{"compound": "Pm-3m RuAl(110) on Fm-3m Cu(111), fit 3", "method": "ML-r2SCAN+rVV10", "remark": "this method failed a lab check", "work of separation [J/m²]": 3.77}
{"compound": "rutile CoF2(110) on β-Ta2N(0001)", "method": "ML-r2SCAN+rVV10", "remark": "this method failed a lab check", "work of separation [J/m²]": 2.49}
{"compound": "B2 YAg(110) on tetragonal MoO3(001)", "method": "ML-r2SCAN+rVV10", "remark": "this method failed a lab check", "work of separation [J/m²]": 3.85}
{"compound": "Fm-3m Co2MnSi(110) on I4/mcm Ta2Si(101)", "method": "ML-r2SCAN+rVV10", "remark": "this method failed a lab check", "work of separation [J/m²]": 4.28}
{"compound": "fcc Al(100) on trigonal SiO2(10-10), fit 2", "method": "ML-r2SCAN+rVV10", "remark": "this method failed a lab check", "work of separation [J/m²]": 2.17}
{"compound": "fcc Pb(100) on tetragonal MgF2(100), fit 2", "method": "ML-r2SCAN+rVV10", "remark": "this method failed a lab check", "work of separation [J/m²]": 0.23}
{"compound": "cubic SrZrO3(110) on cubic ZnAl2O4(110), fit 2", "method": "ML-r2SCAN+rVV10", "remark": "this method failed a lab check", "work of separation [J/m²]": 3.04}
{"compound": "cubic Ca(100) on tetragonal FePt(001)", "method": "ML-r2SCAN+rVV10", "remark": "this method failed a lab check", "work of separation [J/m²]": 3.18}
{"compound": "orthorhombic LaInO3(001) on cubic LaRh2(100), fit 4", "method": "ML-r2SCAN+rVV10", "remark": "this method failed a lab check", "work of separation [J/m²]": 2.56}
{"compound": "hexagonal Mo2GaC(0001) on cubic Mo3Ga(100)", "method": "ML-r2SCAN+rVV10", "remark": "this method failed a lab check", "work of separation [J/m²]": 5.23}
{"compound": "Cmce KO(110) on Pnnm Pd2B(010)", "method": "ML-r2SCAN+rVV10", "remark": "this method failed a lab check", "work of separation [J/m²]": 1.10}
{"compound": "tetragonal CdSiAs2(110) on hexagonal WSe2(0001)", "method": "ML-r2SCAN+rVV10", "remark": "this method failed a lab check", "work of separation [J/m²]": 0.25}